Estimates, from a fitted model

# ML-estimated bulk modulus [GPa]; ML-estimated coefficient of thermal conductivity [W/(m K)]; ML-estimated Debye temperature [K]; ML-estimated Young's modulus E [GPa]
AlMoO4 | 200 7.1 734 320
Au2RuCoMnTa | 200 8.4 281 210
Nd2RbCs6I12Cl | 11 0.383 104 14
BaSi3Ir | 100 18.3 340 150
K2Mg(PbO3)2 [R-3m] | 70 2.26 289 90
Ru3N | 290 18.6 399 290
Ni6Ca | 140 44.8 412 170
Nd0.98Zr0.02B2Os2 | 200 14.1 318 190
Sr3Sb2 | 35 1.31 198 47
Ti2Pr2O7 | 170 1.76 500 220
GaO3Tm | 190 7.3 486 230
Cd2N6 | 39 2.96 237 42
Ni5B4 | 230 22.2 564 270
Cr0.2829Fe0.6601O [Fm-3m] | 160 4.87 475 160
Ti3AlN2 | 200 11.6 707 300
Zr2Ce2Se7 [Fd-3m] | 66 0.76 235 76
Sm5Nd3O12 [I2_12_12_1] | 140 2.26 376 150
Al0.1H0.016O1.972Si0.9 | 74 5.00 625 110
Ge2Pd3O8 [P-3m1] | 79 8.7 351 100
RuCeBa2O6 | 130 2.72 355 150
LuK3Cs2Te4 | 15 0.64 120 17
Mn2HfSiO8 | 140 3.44 525 190
Fe0.5Ga0.5PO4 | 64 4.14 487 110
IrHo2S5 | 100 2.22 285 120